Neither calculated nor measured, every value below is a machine-learned model's estimate of what the named method would find. Some random noise has been added.

For the nearest-neighbour pair of one Sn atom in place of a host Si atom and vanadium substituting for Si in SiGe (F-43m), the binding energy (drop in energy from two distant neutral defects to one neutral pair) expected from ML-predicted HSE06 is 0.2 eV.
Method: ML-predicted r2SCAN; property: impurity-modified work of separation; structure: rock salt-type HfC(001) coated with Al3Sc(111), with 14.0 S atoms per square nanometre at the boundary (remark: not checked against measurements); value: 2.0 J/m².
This section concerns the interface between Cr(110) and HfO2(-111) (baddeleyite structure) containing 1.3e15 O atoms per square centimetre (remark: not checked against measurements), whose interfacial work of separation (both surfaces relaxed, impurity retained by the one that binds it more strongly) in ML-predicted r2SCAN is 0.57 J/m².
Within the ML-predicted r2SCAN approximation, the interfacial work of separation for the CuPd(110)/Sr-ended SrVO3(001) (cubic perovskite structure) interface after the addition of 0.67 ML of C (remark: not checked against measurements) takes the value 1.0 J/m².
This section concerns the Pt(001)/berlinite-type GaPO4(01-12) boundary decorated with N at 6.0 atoms per nm² (remark: this method failed a lab check: a work of adhesion's change between two substrates), whose work of separation after relaxation in ML-predicted r2SCAN+rVV10 is about 0.53 J/m2.
[ML-predicted HSE06] The binding energy for an interstitial Na atom and a single Pd interstitial side by side in cubic BN (remark: all defects neutral) is 3.9 eV.
